# ML estimates for materials that may not exist (not first-principles results)

[ML-r2SCAN] LaCu4In8 [I4/mmm]: unscreened intraband plasma energy = 4.99 eV
[ML-r2SCAN+U] GdAlTeO6 [P4_2nm], at T = 300 K: percentage of the inverse lifetime of heat-carrying phonons due to four-phonon collisions = 2.95